LaScNi10 (#47); ML-r²SCAN; plasma frequency: 3.8 eV
Sc2Rh2Zn (#15); ML-r²SCAN; plasma frequency: 2.7 eV
LaFe2Zn9 (I41/amd); ML-r²SCAN; plasma frequency: 2.2 eV
NiGa4 (#74); ML-r²SCAN; plasma frequency: 5.4 eV
Y2Zn5Cu5 (#47); ML-r²SCAN; plasma frequency: 5.4 eV
BaNiGe (#12); ML-r²SCAN; plasma frequency: 2.6 eV
Sr2Mg4Sn3Sb (#115); ML-r²SCAN; plasma frequency: 4.5 eV
ZrTiPt2 (#2); ML-r²SCAN; plasma frequency: 2.9 eV